Approximate values from a learned model for materials that may not exist (not first-principles results)

Formula & Symmetry & Functional & Result \\
\hline
SrMg3(CO3)4 & R32 & ML-r2SCAN & magnitude of the hydrostatic piezoelectric coefficient dh 0.1 pC/N \\
Rh12SiIr5 & Pmn21 & ML-r2SCAN & energy of the lowest-lying plasmon 16 eV \\